Approximate values from a learned model for real and hypothetical materials

a-TeO2-TiO2 (molar ratio 55:45) by ML-r²SCAN+rVV10 (remark: a learned potential made the glass) => ΔE_f -2.1 eV/atom